Estimates from a network trained on simulations for possibly hypothetical materials (not calculations)

## Co in contact with ZnO (10-10)
ML-r2SCAN with HSE06 band edges results
remark: this method failed a lab check
electron injection barrier: 0.16 eV